# Learned estimates of DFT results for possibly hypothetical materials (not simulated directly)

Crystal; Space group; System; Theory; Remark; Result
Pnma HfSi(001) on Pm-3m Ca3BiN(100); -; -; ML-r2SCAN+rVV10 with HSE06 band edges; this method failed a lab check; n-type barrier height 0.68 eV
monoclinic Mg₂VRhS₂O₁₂; C2/c; iridium incorporated on the magnesium sublattice (Ir_Mg); ML-HSE06 hybrid DFT; further charges may be stable; (+/0) donor level above the valence band 1.45 eV